cubic GaAl₃As₄ (space group P-43m), gallium-site palladium, at the allowed chemical potentials that minimize its formation energy by ML-r2SCAN with HSE06 band edges (remark: further charges may be stable) -> ΔHf (EF = E_VBM + Eg/2) 2.08 eV
rhombohedral GaAlAsP (space group R3m), aluminum-site vanadium by an ML model of the study of a defect (r2SCAN, against HSE06's band edges) (remark: further charges may be stable) -> defect formation energy for a midgap Fermi level, minimized over the allowed atomic chemical potentials 1.44 eV
trigonal Ba₇NbHf₄O₁₇F (space group P-3m1), oxygen-site vacancy, at the allowed chemical potentials that minimize its formation energy by ML-r2SCAN with HSE06 band edges (remark: further charges may be stable) -> ΔHf (EF = E_VBM + Eg/2) -1.53 eV
orthorhombic RbTlMn₃Te₄ (space group Pbam), tellurium-site vacancy by an ML model of the study of a defect (r2SCAN, against HSE06's band edges) (remark: further charges may be stable) -> defect formation energy for a midgap Fermi level, minimized over the allowed atomic chemical potentials 2.00 eV
rhombohedral CsSiI₃ (space group R3m), copper interstitial by an ML model of the study of a defect (r2SCAN+rVV10, against HSE06's band edges) (remark: further charges may be stable) -> defect formation energy for a midgap Fermi level, minimized over the allowed atomic chemical potentials 1.32 eV
orthorhombic Sr₃SnSe₄ (space group Cmmm), selenium-site nitrogen by an ML model of the study of a defect (r2SCAN+rVV10, against HSE06's band edges, with one trapped carrier's self-interaction removed) (remark: further charges may be stable) -> defect formation energy for a midgap Fermi level, minimized over the allowed atomic chemical potentials 2.82 eV
triclinic Rb₉Na₃Al₄Sb₈ (space group P-1), iron interstitial by an ML model of the study of a defect (r2SCAN+rVV10, against HSE06's band edges) (remark: further charges may be stable) -> defect formation energy for a midgap Fermi level, minimized over the allowed atomic chemical potentials 2.06 eV
monoclinic Zn₃TeSe₂ (space group Cc), interstitial tellurium, at the allowed chemical potentials that minimize its formation energy by ML-r2SCAN+rVV10 with HSE06 band edges (remark: further charges may be stable) -> ΔHf (EF = E_VBM + Eg/2) 3.21 eV
tetragonal Ga₂BiP (space group I-42d), silicon interstitial by an ML model of the study of a defect (r2SCAN+rVV10, against HSE06's band edges) (remark: further charges may be stable) -> defect formation energy for a midgap Fermi level, minimized over the allowed atomic chemical potentials 3.05 eV
monoclinic B₄C (boron carbide) (space group Cm), carbon-site vacancy, at the allowed chemical potentials that minimize its formation energy by ML-r2SCAN with HSE06 band edges (remark: further charges may be stable) -> ΔHf (EF = E_VBM + Eg/2) 0.88 eV
rhombohedral Sb₂Te₃ (antimony(III) telluride) (space group R-3m), tellurium-site fluorine, at the allowed chemical potentials that minimize its formation energy by ML-r2SCAN+rVV10 with HSE06 band edges (remark: further charges may be stable) -> ΔHf (EF = E_VBM + Eg/2) 1.09 eV
monoclinic EuHfSi₂O₇ (space group C2), molybdenum interstitial by an ML model of the study of a defect (r2SCAN, against HSE06's band edges) (remark: further charges may be stable) -> defect formation energy for a midgap Fermi level, minimized over the allowed atomic chemical potentials 4.60 eV
CuIn2PSe2 (space group I-4m2), interstitial H, in the growth that favours it most by ML-r2SCAN with HSE06 band edges (remark: further charges may be stable) -> ΔHf (EF = E_VBM + Eg/2) 1.32 eV
Mg11Al14O32 (space group C2), O vacancy, in the growth that favours it most by ML-r2SCAN with HSE06 band edges (remark: further charges may be stable) -> ΔHf (EF = E_VBM + Eg/2) 0.52 eV
orthorhombic SrGaS₃ (space group Pbca), interstitial sulfur, at the allowed chemical potentials that minimize its formation energy by ML-r2SCAN+rVV10 with HSE06 band edges (remark: further charges may be stable) -> ΔHf (EF = E_VBM + Eg/2) 0.76 eV
orthorhombic FrCeCuS₃ (space group Cmcm), francium-site aluminum, at the allowed chemical potentials that minimize its formation energy by ML-r2SCAN+rVV10 with HSE06 band edges (remark: further charges may be stable) -> ΔHf (EF = E_VBM + Eg/2) 2.51 eV